Estimates from a network trained on simulations for real and hypothetical materials (not first-principles results):

[ML-HSE06+SOC] In0.5625Al0.4375As0.3125P0.6875/Cd0.875Mg0.125S on InAs(001) (remark: this method failed a lab check): VBO (In₀.₅₆₂₅Al₀.₄₃₇₅As₀.₃₁₂₅P₀.₆₈₇₅ relative to Cd₀.₈₇₅Mg₀.₁₂₅S) = 1.0 eV
[ML-HSE06+SOC] Zn₀.₄₃₇₅Cd₀.₁₂₅Mg₀.₄₃₇₅S₀.₁₂₅Se₀.₈₁₂₅Te₀.₀₆₂₅/MgS₀.₂₅Se₀.₆₈₇₅Te₀.₀₆₂₅ heterostructure (substrate: ZnTe(110)) (remark: this method failed a lab check): VBO (Zn₀.₄₃₇₅Cd₀.₁₂₅Mg₀.₄₃₇₅S₀.₁₂₅Se₀.₈₁₂₅Te₀.₀₆₂₅ relative to MgS₀.₂₅Se₀.₆₈₇₅Te₀.₀₆₂₅) = 0.4 eV
[ML-HSE06+SOC] ZnₓCd₁₋ₓSe (x = 0.4375)/In₀.₇₅Al₀.₂₅As₀.₄₃₇₅P₀.₅₆₂₅ heterostructure (substrate: InP(001)) (remark: this method failed a lab check): VBO (Zn₀.₄₃₇₅Cd₀.₅₆₂₅Se relative to In₀.₇₅Al₀.₂₅As₀.₄₃₇₅P₀.₅₆₂₅) = -0.5 eV
[ML-HSE06+SOC] GaAs₁₋ₓPₓ (x = 0.0625)/InₓAl₁₋ₓAs (x = 0.1875) heterostructure (substrate: Ge(110)) (remark: this method failed a lab check): VBO (GaAs₀.₉₃₇₅P₀.₀₆₂₅ relative to In₀.₁₈₇₅Al₀.₈₁₂₅As) = 0.3 eV
[ML-HSE06+SOC] Al₀.₇₅Ga₀.₂₅As₀.₁₈₇₅Sb₀.₈₁₂₅/CdSe heterostructure (substrate: InP(110)) (remark: this method failed a lab check): VBO (Al₀.₇₅Ga₀.₂₅As₀.₁₈₇₅Sb₀.₈₁₂₅ relative to CdSe) = 1.2 eV
[ML-HSE06+SOC] InP/In0.625Al0.375As0.4375P0.5625 on GaAs(110) (remark: this method failed a lab check): VBO (InP relative to In₀.₆₂₅Al₀.₃₇₅As₀.₄₃₇₅P₀.₅₆₂₅) = 0.0 eV
[ML-HSE06+SOC] In0.625Al0.25Ga0.125As/InP on GaSb(001) (remark: this method failed a lab check): VBO (In₀.₆₂₅Al₀.₂₅Ga₀.₁₂₅As relative to InP) = 0.2 eV
[ML-HSE06+SOC] AlₓGa₁₋ₓP (x = 0.1875)/AlAs₀.₁₈₇₅P₀.₆₂₅Sb₀.₁₈₇₅ heterostructure (substrate: GaAs(110)) (remark: this method failed a lab check): VBO (Al₀.₁₈₇₅Ga₀.₈₁₂₅P relative to AlAs₀.₁₈₇₅P₀.₆₂₅Sb₀.₁₈₇₅) = 0.0 eV
[ML-HSE06+SOC] In₀.₅Al₀.₀₆₂₅Ga₀.₄₃₇₅As/InₓGa₁₋ₓAs (x = 0.6875) heterostructure (substrate: GaAs(001)) (remark: this method failed a lab check): VBO (In₀.₅Al₀.₀₆₂₅Ga₀.₄₃₇₅As relative to In₀.₆₈₇₅Ga₀.₃₁₂₅As) = -0.1 eV
[ML-HSE06+SOC] AlₓGa₁₋ₓAs (x = 0.6875)/In₀.₁₂₅Al₀.₃₇₅Ga₀.₅As heterostructure (substrate: GaAs(001)) (remark: this method failed a lab check): VBO (Al₀.₆₈₇₅Ga₀.₃₁₂₅As relative to In₀.₁₂₅Al₀.₃₇₅Ga₀.₅As) = -0.2 eV
[ML-HSE06+SOC] In0.3125Ga0.6875Sb/AlAs0.125Sb0.875 on InP0.8125Sb0.1875(001) (remark: this method failed a lab check): VBO (In₀.₃₁₂₅Ga₀.₆₈₇₅Sb relative to AlAs₀.₁₂₅Sb₀.₈₇₅) = 0.7 eV
[ML-HSE06+SOC] Zn0.0625Mg0.9375S/Al0.75Ga0.25As on ZnSe(001) (remark: this method failed a lab check): VBO (Zn₀.₀₆₂₅Mg₀.₉₃₇₅S relative to Al₀.₇₅Ga₀.₂₅As) = -2.2 eV
[ML-HSE06+SOC] GaAs₁₋ₓSbₓ (x = 0.75)/Al₀.₅₆₂₅Ga₀.₄₃₇₅As₀.₅Sb₀.₅ heterostructure (substrate: GaSb(001)) (remark: this method failed a lab check): VBO (GaAs₀.₂₅Sb₀.₇₅ relative to Al₀.₅₆₂₅Ga₀.₄₃₇₅As₀.₅Sb₀.₅) = 0.3 eV
[ML-HSE06+SOC] InₓGa₁₋ₓAs (x = 0.75)/In₀.₈₇₅Al₀.₁₂₅As₀.₃₇₅P₀.₆₂₅ heterostructure (substrate: InP(110)) (remark: this method failed a lab check): VBO (In₀.₇₅Ga₀.₂₅As relative to In₀.₈₇₅Al₀.₁₂₅As₀.₃₇₅P₀.₆₂₅) = 0.4 eV
[ML-HSE06+SOC] InₓGa₁₋ₓAs (x = 0.8125)/ZnₓCd₁₋ₓSe (x = 0.5625) heterostructure (substrate: AlAs₀.₈₁₂₅Sb₀.₁₈₇₅(110)) (remark: this method failed a lab check): VBO (In₀.₈₁₂₅Ga₀.₁₈₇₅As relative to Zn₀.₅₆₂₅Cd₀.₄₃₇₅Se) = 1.1 eV
[ML-HSE06+SOC] InₓGa₁₋ₓP (x = 0.8125)/In₀.₅Al₀.₅As₀.₇₅Sb₀.₂₅ heterostructure (substrate: GaSb(001)) (remark: this method failed a lab check): VBO (In₀.₈₁₂₅Ga₀.₁₈₇₅P relative to In₀.₅Al₀.₅As₀.₇₅Sb₀.₂₅) = -0.2 eV
[ML-HSE06+SOC] ZnS₁₋ₓSeₓ (x = 0.875)/Si₁₋ₓGeₓ (x = 0.96875) heterostructure (substrate: Ge₀.₉₆₈₇₅Sn₀.₀₃₁₂₅(001)) (remark: this method failed a lab check): VBO (ZnS₀.₁₂₅Se₀.₈₇₅ relative to Si₀.₀₃₁₂₅Ge₀.₉₆₈₇₅) = -1.5 eV
[ML-HSE06+SOC] In0.25Ga0.75As/AlAs0.5Sb0.5 on GaSb(001) (remark: this method failed a lab check): VBO (In₀.₂₅Ga₀.₇₅As relative to AlAs₀.₅Sb₀.₅) = 0.3 eV
[ML-HSE06+SOC] In₀.₁₂₅Al₀.₅Ga₀.₃₇₅As₀.₅₆₂₅P₀.₄₃₇₅/HgₓMg₁₋ₓS (x = 0.125) heterostructure (substrate: GaAs(001)) (remark: this method failed a lab check): VBO (In₀.₁₂₅Al₀.₅Ga₀.₃₇₅As₀.₅₆₂₅P₀.₄₃₇₅ relative to Hg₀.₁₂₅Mg₀.₈₇₅S) = 1.7 eV
[ML-HSE06+SOC] InₓAl₁₋ₓP (x = 0.6875)/ZnₓMg₁₋ₓS (x = 0.6875) heterostructure (substrate: GaAs(001)) (remark: this method failed a lab check): VBO (In₀.₆₈₇₅Al₀.₃₁₂₅P relative to Zn₀.₆₈₇₅Mg₀.₃₁₂₅S) = 1.2 eV
[ML-HSE06+SOC] InₓGa₁₋ₓAs (x = 0.875)/In₀.₉₃₇₅Ga₀.₀₆₂₅As₀.₅P₀.₅ heterostructure (substrate: In₀.₆₂₅Al₀.₃₇₅As(001)) (remark: this method failed a lab check): VBO (In₀.₈₇₅Ga₀.₁₂₅As relative to In₀.₉₃₇₅Ga₀.₀₆₂₅As₀.₅P₀.₅) = 0.3 eV
[ML-HSE06+SOC] GaAs₁₋ₓSbₓ (x = 0.5625)/InP heterostructure (substrate: MgS₀.₅Te₀.₅(110)) (remark: this method failed a lab check): VBO (GaAs₀.₄₃₇₅Sb₀.₅₆₂₅ relative to InP) = 0.8 eV
[ML-HSE06+SOC] ZnₓMg₁₋ₓSe (x = 0.75)/InₓAl₁₋ₓP (x = 0.375) heterostructure (substrate: GaAs(110)) (remark: this method failed a lab check): VBO (Zn₀.₇₅Mg₀.₂₅Se relative to In₀.₃₇₅Al₀.₆₂₅P) = -0.4 eV
[ML-HSE06+SOC] InₓGa₁₋ₓAs (x = 0.3125)/ZnS₁₋ₓSeₓ (x = 0.75) heterostructure (substrate: InP(001)) (remark: this method failed a lab check): VBO (In₀.₃₁₂₅Ga₀.₆₈₇₅As relative to ZnS₀.₂₅Se₀.₇₅) = 0.8 eV